Bi₃F₁₃Ti (space group P6₃/mcm, hexagonal) by ML-r2SCAN meta-GGA → static permittivity 25.0
Be₂La₂O₅ (space group C2/c, monoclinic) by ML-r2SCAN meta-GGA → static permittivity 32.7
F₆SbTl (space group P3m1, trigonal) by ML-r2SCAN meta-GGA → static permittivity 9.4
Ir₂MnS₄ (space group Fd-3m, cubic) by ML-r2SCAN and HSE06 → static permittivity 10.8